Estimated by a model fitted to DFT

[surrogate HSE] monoclinic ZrO2 (P2_1/c, monoclinic), Be–Zr complex (Be_{Zr}–Zr_{O}) (remark: shallow levels aren't counted): (0/−1) charge transition level above the VBM = 4.3 eV
[ML-predicted HSE] cassiterite (SnO2), Al–F complex (Al_{Sn}–F_{i}) (remark: shallow levels aren't counted): (−1/−2) charge transition level above the VBM = 1.88 eV
[ML-predicted HSE] bixbyite In2O3 (Ia-3), vacancy of In next to a vacancy of In (remark: shallow levels aren't counted): (−1/−3) charge transition level above the VBM = 2.29 eV
[ML-HSE] 4H-SiC, As–S complex (As_{Si}–S_{C}) (remark: shallow levels aren't counted): (+2/+1) charge transition level above the VBM = 1.52 eV
[ML-HSE] AlN, Zn–Zn complex (Zn_{Al}–Zn_{Al}) (remark: shallow levels aren't counted): (−1/−2) charge transition level above the VBM = 1.76 eV
[ML-HSE] cuprite Cu2O, Ge–Na complex (Ge_{Cu}–Na_{Cu}) (remark: shallow levels aren't counted): (+1/0) charge transition level above the VBM = 1.57 eV
[surrogate HSE] HfZrO4 (Pc, monoclinic), Be–Be complex (Be_{Hf}–Be_{i}), atomically ordered alloy (remark: shallow levels aren't counted): (0/−2) charge transition level above the VBM = 5.01 eV
[ML-estimated HSE] sinoite (Si2N2O), Ta–Cu complex (Ta_{Si}–Cu_{i}) (remark: shallow levels aren't counted): (+1/0) charge transition level above the VBM = 3.37 eV
[ML-estimated HSE] baddeleyite-type HfO2, Lu–N complex (Lu_{Hf}–N_{i}) (remark: shallow levels aren't counted): (0/−1) charge transition level above the VBM = 2.83 eV
[ML-predicted HSE] Ge, defect pair of P at a substitutional site and vanadium at an interstitial site (remark: shallow levels aren't counted): (+2/+1) charge transition level above the VBM = 0.26 eV
[ML-HSE] zinc oxide (ZnO), pair made of K on the Zn site and S on the O site (remark: shallow levels aren't counted): (+3/+1) charge transition level above the VBM = 0.83 eV
[ML-estimated HSE] GaAs, Be–Li complex (Be_{i}–Li_{i}) (remark: shallow levels aren't counted): (+3/+1) charge transition level above the VBM = 0.58 eV
[ML-HSE] Si, Ge–Be complex (Ge_{Si}–Be_{i}) (remark: shallow levels aren't counted): (+2/0) charge transition level above the VBM = 0.49 eV
[ML-predicted HSE] rhombohedral LaAlO3 (R-3c, rhombohedral), vacancy–Cu complex (V_{O}–Cu_{i}) (remark: shallow levels aren't counted): (+3/+1) charge transition level above the VBM = 3.04 eV
[ML-estimated HSE] diamond (C), As–Be complex (As_{C}–Be_{i}) (remark: shallow levels aren't counted): (0/−1) charge transition level above the VBM = 5.19 eV
[surrogate HSE] alpha-quartz SiO2 (P3221), C on O's site next to interstitial vanadium (V, which isn't a vacancy) (remark: shallow levels aren't counted): (+2/+1) charge transition level above the VBM = 1.54 eV